Approximate values: calculated results with some random noise added.

Within approximate HSE06 with spin–orbit coupling, the valence band offset ΔE<sub>v</sub> (positive if lower in Ge) for Zn0.9375Mg0.0625S0.3125Se0.6875/Ge on GaAs(110) comes to -1.96 eV.
Modelling a pair made of calcium incorporated on the aluminum sublattice and an aluminum vacancy defect (Ca<sub>Al</sub>–v<sub>Al</sub>) in α-Al<sub>2</sub>O<sub>3</sub> (R-3c) (remark: Ca_Al–v_Al(0) can rearrange into a lower defect; Ca_Al–v_Al can rearrange into a lower defect; v_Al can rearrange into a lower defect) with approximate HSE06, one finds that the binding energy of the complex (neutral pair from neutral constituents, energy cost of separating the pair) is about 1.34 eV.
The entry for interfacial Mg occupying Al or Ga lattice sites in the AlAs/GaAs(001) heterostructure (1.56×10¹⁴ per cm²) records the approximate HSE06 bulk-to-interface segregation energy ΔE<sub>seg</sub> (AlAs bulk reference) as about -0.1 eV.
For Sb for Si in plane 4 (site 2, with 1 Ge and 3 Si as neighbours) at a contact of amorphous Ti0.50(Si,Ge)0.50 on Si0.5Ge0.5, sample 9, the energy of segregation from the bulk expected from approximate r2SCAN (VASP, relaxed, spin orbit: False) is about -0.33 eV.
Approximate HSE06 | the gallium–vacancy pair (Ga<sub>Si</sub>–v<sub>Si</sub>) in Si | binding energy of the complex (neutral pair from neutral constituents, energy cost of separating the pair) | about 1.7 eV
Approximate r2SCAN predicts the segregation energy per defect for the Ru (11-22) GB with interstitial S (site 1) and two Ru vacancies (loose and tight sites) to be -1.60 eV.
Here the binding energy of the complex (neutral pair from neutral constituents, energy cost of separating the pair) for a pair made of germanium incorporated on the lanthanum sublattice and zirconium incorporated on the lanthanum sublattice (Ge<sub>La</sub>–Zr<sub>La</sub>) in hexagonal La<sub>2</sub>O<sub>3</sub> (remark: Ge_La–Zr_La(0) has rearranged away from the named sites; the host may rearrange around Ge_La–Zr_La(0); a level of Zr_La(0) may be missing) is given by approximate HSE06 as about 2.6 eV.
The short answer is that the approximate PBE0 transition level ε(+3/+2) measured from the VBM for Al on Mg's site next to Ti on Mg's site in MgO (Fm-3m) is about 2.7 eV.
[approximate PBE0] The binding energy of the complex (Zn<sub>Sn</sub><sup>-2</sup> + Zn<sub>Sn</sub><sup>-1</sup> -> (Zn<sub>Sn</sub>–Zn<sub>Sn</sub>)<sup>-3</sup>, energy cost of separating the pair) for a pair made of zinc incorporated on the tin sublattice and zinc incorporated on the tin sublattice (Zn<sub>Sn</sub>–Zn<sub>Sn</sub>) in cassiterite (SnO<sub>2</sub>) is -0.18 eV.
